Machine-learning estimates, not calculations

diamond-cubic Ge (space group Fd-3m), vacancy of Ge next to interstitial Cr by ML-HSE (remark: shallow levels aren't counted) => transition level below conduction band (-1/-2) 0.22 eV
anatase titanium dioxide (space group I4_1/amd), Re–Al complex (Re_Ti–Al_Ti) by ML-HSE (remark: shallow levels aren't counted) => transition level below conduction band (0/-1) 0.03 eV
HZO (space group Pc), Mn–Lu complex (Mn_i–Lu_Hf), long-range-ordered alloy by surrogate HSE (remark: shallow levels aren't counted) => transition level above valence band (+2/+1) 2.29 eV
bixbyite yttria, interstitial W (W_i) diffusion, neutral charge state by ML-estimated r²SCAN => migration barrier 1.92 eV